Estimated by a model fitted to DFT

- α-quartz SiO2 (P3221), Ba on Si's site next to C on O's site: estimated HSE06 binding energy of the complex formed via Ba_Si(-2) + C_O(0) → Ba_Si–C_O(-2) 0.62 eV